Estimates, from a fitted model

# ML-estimated band gap [eV]; ML-estimated highest optical phonon frequency [THz]; ML-estimated thermal conductivity [W/(m K)]; ML-estimated polycrystalline shear modulus [GPa]
Ga$_{2}$BeSe$_{4}$: 2.96 13.9 4.35 31.7
CsB$_{15}$: 1.23 36.4 51 152
(Rb$_{3}$O)$_{2}$ZrF$_{6}$: 6.13 14.1 0.80 16.2
MgGeBN$_{3}$: 4.40 35.8 11.5 96
Cu$_{1.92}$O$_{0.99}$P$_{0.0891}$Ba$_{0.0009}$: 2.48 20.1 2.85 12.2
Rb$_{3}$Bi$_{2}$H$_{9}$: 2.27 53.2 1.45 7.5
K$_{4}$Fe$_{2}$O$_{5}$: 2.43 19.6 2.49 18.3
SrIr0.6Si0.4Mo2O9: 1.78 31.0 1.63 29.9
ScLi$_{0.2}$Tl$_{0.8}$Te$_{2}$: 0.68 8.00 0.79 21.0
Cu$_{2}$SnTeSe$_{4}$: 0.69 6.70 1.70 19.7
Rb0.02Cs1.98NaGdBr6: 4.78 5.59 0.60 8.7
SrCdSF: 2.64 9.49 1.87 31.2
Ga$_{3}$FeBr$_{11}$: 3.26 8.85 0.95 6.6
AgBr$_{2}$Cl$_{3}$: 1.95 10.8 0.64 5.4
Ba$_{0.7}$Eu$_{0.3}$ZrS$_{3}$: 1.29 11.5 0.90 33.5
Pr$_{2}$S$_{0.8}$Te$_{0.2}$O$_{6}$: 4.86 32.7 2.06 42.7